crystal, space group, system, theory, remark, E_form at the VBM (q = -1) [eV]
Cu2 Ge1 Mg1 S2 Se2, Fmm2, "Li replacing Mg (Li_Mg), in the growth that favours it most", ML-r²SCAN with HSE06 band edges, further charges may be stable, 0.79
BaInGaF6, P3m1, "Mg on Ga's site, in the growth that favours it most", ML-r²SCAN with HSE06 band edges, further charges may be stable, 2.21
Ag2 As1 O6 V1, P-1, "Ge replacing As (Ge_As), in the growth that favours it most", ML-r²SCAN with HSE06 band edges, further charges may be stable, 2.59
Bi2 O13 P4, C2/c, "F replacing O (F_O), in the growth that favours it most", ML-r²SCAN with HSE06 band edges, further charges may be stable, 5.40